# ML estimates

| Compound | Space group | Case | Theory | Remark | Result |
|---|---|---|---|---|---|
| a-InGeSe (atomic ratio In:Ge:Se = 21:36:43) | - | - | ML-r2SCAN+rVV10 | a learned potential made the glass | energy of formation -0.23 eV/atom |
| interface between ErBi and c-BN(001) | - | - | ML-r2SCAN with HSE06 band edges | this method failed a lab check; 4f levels left out | Schottky barrier Φ_n 3.42 eV |
| a-Al₂₁La₁₀.₃Y₆.₇Si₁.₆O₆₀.₃ | - | - | ML-r2SCAN+rVV10 | a learned potential made the glass | volumetric mass density 4.47 g cm⁻³ |
| Al₀.₈₇₅Ga₀.₁₂₅As₀.₀₆₂₅Sb₀.₉₃₇₅/InAs₀.₁₈₇₅P₀.₅Sb₀.₃₁₂₅ on a (001) Al₀.₄₃₇₅Ga₀.₅₆₂₅Sb substrate | - | - | ML-HSE06 + SOC | this method failed a lab check | VBO (Al₀.₈₇₅Ga₀.₁₂₅As₀.₀₆₂₅Sb₀.₉₃₇₅ relative to InAs₀.₁₈₇₅P₀.₅Sb₀.₃₁₂₅) 0.05 eV |
| monoclinic bismuth titanium oxide (Bi₂Ti₄O₁₁) | No. 15 | Te at the O position (Te_O) | ML-r2SCAN with HSE06 band edges | further charges may be stable | transition level ε(1+/0) measured from the VBM 2.35 eV |
| Au(111) in contact with antifluorite-structured Na₂O(111) | - | - | ML-r2SCAN+rVV10 with HSE06 band edges | - | Schottky barrier Φ_n 2.64 eV |
| MnPd(110) covered by Y₂C₃(100) | - | - | ML-r2SCAN+rVV10 | this method failed a lab check | W_sep 2.18 J/m^2 |
| orthorhombic Be₂PN₃ | No. 36 | N–P antisite pair, charge: 0 | ML-r2SCAN | - | antisite pair formation energy (nearby sites) 10.25 eV |